Approximate values from a learned model:

Calculations on the GaP–ZnSe0.8125Te0.1875 heterointerface, coherently strained to (110)-oriented Zn0.8125Cd0.1875S with ML-HSE06 + SOC (remark: this method failed a lab check) yield a conduction band discontinuity ΔE_c (positive if higher in ZnSe0.8125Te0.1875) of -0.13 eV.
Calculations on AgAu6CuMn4 (Cc) with ML-r2SCAN yield a G of 34.5 GPa.
Calculations on ZnBeS2 (Pna21) with ML-r2SCAN+rVV10 yield a bulk modulus B of 90 GPa.
With ML-r2SCAN, we obtain for the neutral Ba vacancy in barium tetraborate (Pmn2_1) (at the Ba-rich extreme) an E_form of 11.48 eV.
Calculations on amorphous Ta58Zn38W4 oxide with ML-r2SCAN (remark: a learned potential made the glass) yield a static relative permittivity ε_r of 17.2.
Calculations on ordered Ba0.2Sr0.4Ca0.4F2 (R-3m) with ML-r2SCAN yield a G of 34.4 GPa.
With ML-HSE06, we obtain for a Co substitutional on Sn in ordered ZnSn0.5Si0.5N2 (Pmn2_1) (remark: further charges may be stable) a (-1/0) thermodynamic transition level above the valence band edge of 0.75 eV.
With ML-r2SCAN+U, we obtain for DyMoSe3 (Pnma) (remark: 4f levels left out) an estimated band gap E_g of 0.92 eV.
Calculations on a Ga substitutional on Si in copper zinc silicon selenide (I-42m) with ML-HSE06 (remark: further charges may be stable) yield a (-1/0) thermodynamic transition level above the valence band edge of 0.07 eV.
With ML-r2SCAN, we obtain for MgSr2Ti (P4/mmm) a plasma frequency ω_p of 2.55 eV.
Calculations on a-SiO2/a-HfO2 (oxide layer: 50% Al + 50% Tc) with ML-r2SCAN (remark: a learned potential made the glass; this method failed a lab check; the HfO2 is largely crystalline) yield a ΔV_th of -0.043 V.
Calculations on Br3ClHIK6 (C2) with ML-r2SCAN+rVV10 yield a hole effective mass m_p* of 11.5 mₑ.